Estimates from a network trained on simulations for possibly hypothetical materials (not first-principles results)

La(111)/TiC(110) (rock salt type) interface
functional: ML-r2SCAN+rVV10
remark: this method failed a lab check
work of separation: 3.8 J/m²

NiAl(110)/Co-terminated CoSi(111) (FeSi type) interface
functional: ML-r2SCAN+rVV10
remark: this method failed a lab check
work of separation: 3.1 J/m²

Pd(001)/TaN-terminated Ta<sub>2</sub>N(10−11) (ε-Fe2N type) interface
functional: ML-r2SCAN+rVV10
remark: this method failed a lab check
work of separation: 3.7 J/m²

Ta(110)/Si<sub>2</sub>N<sub>2</sub>O(110) (sinoite type) interface
functional: ML-r2SCAN+rVV10
remark: this method failed a lab check
work of separation: 2.7 J/m²

Pb(001)/Sr-terminated SrSnO<sub>3</sub>(010) (orthorhombic perovskite type) interface
functional: ML-r2SCAN+rVV10
remark: this method failed a lab check
work of separation: 0.5 J/m²

Au(111) on Al-ended AlB2(10−14) (aluminium diboride structure)
functional: ML-r2SCAN+rVV10
remark: this method failed a lab check
work of separation: 2.4 J/m²

Au(111)/TiN(110) (rock salt type) interface
functional: ML-r2SCAN+rVV10
remark: this method failed a lab check
work of separation: 2.4 J/m²

CuZn(110) on NiSi(210) (MnP structure)
functional: ML-r2SCAN+rVV10
remark: this method failed a lab check
work of separation: 2.8 J/m²